{"compound": "PbAl₂F₈", "space_group": "C2/m", "system": "(001) surface plane, from the bulk band edges", "method": "ML-r²SCAN", "ionization energy [eV]": 8.41}
{"compound": "YCl₃", "space_group": "R-3c", "system": "(0001) surface plane, from the bulk band edges", "method": "ML-r²SCAN", "ionization energy [eV]": 8.79}
{"compound": "LiSbF4", "space_group": "P213", "system": "(100) surface, from the bulk band edges", "method": "ML-HSE06", "ionization energy [eV]": 8.05}
{"compound": "InVO4", "space_group": "I41/a", "system": "(101) surface, from the bulk band edges", "method": "ML-HSE06", "ionization energy [eV]": 8.06}